Machine-learning estimates for possibly hypothetical materials:

When hexagonal Cu29In7ScTi3 (space group P6_3/mmc) is calculated with ML-r2SCAN meta-GGA, the E_form is -0.08 eV atom⁻¹.

We ran ML-r2SCAN meta-GGA on orthorhombic BGaH4 (space group Pmm2) and found that its E_form is 0.02 eV atom⁻¹.

When C2H6N2O (space group P212121) is calculated with ML-r2SCAN+rVV10, the E_form is -0.36 eV atom⁻¹.

We ran ML-r2SCAN meta-GGA on tetragonal Rh3Y5 (space group P4/ncc) and found that its E_form is -0.72 eV atom⁻¹.

We ran ML-r2SCAN meta-GGA on orthorhombic LiO6ScTi2 (space group Pmc2_1) and found that its E_form is -3.31 eV atom⁻¹.

We ran ML-HSE06+D3 on monoclinic O6Te2Zr (space group P2_1) and found that its E_form is -1.89 eV atom⁻¹.

We ran ML-r2SCAN meta-GGA on monoclinic CaH2O2 (space group C2) and found that its E_form is -1.99 eV atom⁻¹.

When monoclinic Cu2Ge4Y3 (space group C2/m) is calculated with ML-r2SCAN meta-GGA, the E_form is -0.75 eV atom⁻¹.

We ran ML-r2SCAN meta-GGA on rhombohedral BeGeSe2 (space group R3m) and found that its E_form is -0.47 eV atom⁻¹.

We ran ML-r2SCAN meta-GGA on Mg10ScZn14Rh7 (space group I-42m) and found that its E_form is -0.38 eV atom⁻¹.

We ran ML-r2SCAN meta-GGA on monoclinic Be5Si3Ti4 (space group P2/m) and found that its E_form is -0.53 eV atom⁻¹.

When hexagonal AlC4Cr5 (space group P6_3/mmc) is calculated with ML-r2SCAN meta-GGA, the E_form is 0.01 eV atom⁻¹.

When Cu2Mg3O4 (space group I-42m) is calculated with ML-r2SCAN meta-GGA, the E_form is -2.01 eV atom⁻¹.

We ran ML-DFT (PBEsol) on yavapaiite-type BaHfO8P2 and found that its E_form is -2.92 eV atom⁻¹.

When hexagonal C2KMn4NaO4 (space group P6_3/mmc) is calculated with ML-r2SCAN meta-GGA, the E_form is -1.28 eV atom⁻¹.

We ran ML-HSE06+D3 on rhombohedral FHHgO2Zn (space group R-3m) and found that its E_form is -1.19 eV atom⁻¹.

We ran ML-r2SCAN meta-GGA on Ag18MnN6Te5O18 (space group P1) and found that its E_form is -0.26 eV atom⁻¹.

When rhombohedral LiO6PbTiV (space group R3m) is calculated with ML-r2SCAN meta-GGA, the E_form is -2.50 eV atom⁻¹.

We ran ML-r2SCAN+rVV10 on orthorhombic In3Li4O12TlZn4 (space group C222_1) and found that its E_form is -1.76 eV atom⁻¹.

We ran ML-r2SCAN meta-GGA on Hf6Ta5As2C8 (space group P-3m1) and found that its E_form is -0.92 eV atom⁻¹.

We ran ML-r2SCAN meta-GGA on tetragonal CrIr2Nb (space group P4/mmm) and found that its E_form is -0.47 eV atom⁻¹.

We ran ML-r2SCAN meta-GGA on tetragonal AgCu2Pd5 (space group I4/mmm) and found that its E_form is -0.06 eV atom⁻¹.

When Ni3Zn22 (space group C2/m) is calculated with ML-r2SCAN meta-GGA, the E_form is -0.10 eV atom⁻¹.

We ran ML-r2SCAN meta-GGA on ScMgAl2 (space group P4/mmm) and found that its E_form is -0.36 eV atom⁻¹.